{"formula": "rhombohedral RbTbSe2(10-14)/tetragonal AgGaS2(101) stack", "xc": "ML-r²SCAN+rVV10 with HSE06 band edges", "remark": "4f levels left out", "VBO (film − the substrate) [eV]": 0.3}
{"formula": "K3Cr6Fe5Au3O32", "sg": "P213", "xc": "ML-DFT (r2SCAN)", "remark": "without LO-TO splitting", "highest-frequency Γ mode without LO–TO splitting [cm^-1]": 974}
{"formula": "Tl5AuBr4", "sg": "I4/mmm", "xc": "ML-r²SCAN+rVV10", "average electron effective mass [mₑ]": 0.3}
{"formula": "amorphous Si85Ti8Mg7 oxynitride with 10% N", "xc": "ML-DFT (r2SCAN)", "remark": "a learned potential made the glass", "form. energy [eV per atom]": -2.7}
{"formula": "non-crystalline Sn0.47Ti0.33B0.2O1.9", "xc": "ML-r²SCAN+rVV10", "remark": "a learned potential made the glass", "energy of formation from the elements [eV per atom]": -2.4}
{"formula": "Si0.875Ge0.125/Si0.96875Ge0.03125 on Ge(001)", "xc": "ML-HSE06 with spin–orbit coupling", "remark": "this method failed a lab check", "CBO (second layer − the first layer) [eV]": -0.1}
{"formula": "AgPr2AsO6", "sg": "P21/c", "case": "(1 0 -1) slab", "xc": "ML-DFT (r2SCAN)", "remark": "4f levels left out", "ionization potential (IP) [eV]": 5.1}
{"formula": "amorphous Al71Si25Ta4 oxide", "xc": "an ML model of a learned potential", "mass per unit volume [g cm⁻³]": 3.0}
{"formula": "zinc-blende AlSb(111)B/cubic InP(111)A stack, coincidence cell 4", "xc": "ML-r²SCAN+rVV10", "remark": "this method failed a lab check", "interfacial work of separation [J m-2]": 2.2}
{"formula": "LiMgPaS4", "sg": "Imma", "xc": "an ML model of an optimally tuned hybrid with spin-orbit coupling", "predicted bandgap [eV]": 3.2}
{"formula": "hexagonal Zr5Si3(10-10) on a cubic InP(110) substrate", "xc": "ML-r²SCAN+rVV10 with HSE06 band edges", "remark": "this method failed a lab check", "φ_Bn [eV]": 0.5}
{"formula": "MgZn2As2", "sg": "P-3m1", "case": "magnesium vacancy", "xc": "ML-hybrid DFT (HSE06)", "remark": "further charges may be stable", "acceptor level (0/−1) above E_v [eV]": 0.0}